glassy Ge0.06Te0.43Se0.51 / ML-r2SCAN with HSE06's shift (remark: a learned potential made the glass; this method failed a lab check) / predicted optical band gap (Tauc): 0.8 eV
bilayer of ScAgAs2S6 / ML-r2SCAN+rVV10 (remark: this method failed a lab check) / reversible work of separation per unit interface area: 0.26 J m⁻²
glassy SiZrOxNy (Si:Zr = 86:14, O:N = 61:39) / ML-r2SCAN+rVV10 (remark: a learned potential made the glass) / formation energy relative to the pure elements: -2.2 eV atom⁻¹
GeSe monolayer in contact with Bi(0001) / ML-r2SCAN+rVV10 / work per unit area to rigidly separate the interface: 0.4 J m⁻²
GaSiSe3(0001) slab [R-3] / ML-r2SCAN+rVV10 / ionization energy: 6.0 eV
TaScO2 [Pnma] / ML-r2SCAN+rVV10 / predicted bandgap: 0.0 eV
glassy Si0.78Nb0.22O2.11 / an ML model of a learned potential / specific mass: 2.6 g cm⁻³
SnSc6N4 [R-3m] / ML-r²SCAN / resistivity ρ at 300 K: 28 μΩ·cm